Machine-learning estimates, not calculations

F3 Y1 [Pnma], interstitial Au diffusion, orthorhombic, q=-1 by surrogate DFT-HSE06 => migration barrier 0.91 eV
monoclinic HfO<sub>2</sub> [P2<sub>1</sub>/c], In-C pair (In<sub>Hf</sub>–C<sub>i</sub>) by ML-predicted DFT-HSE06 (remark: shallow levels aren't counted) => transition level (3+/0) above E<sub>v</sub> 3.13 eV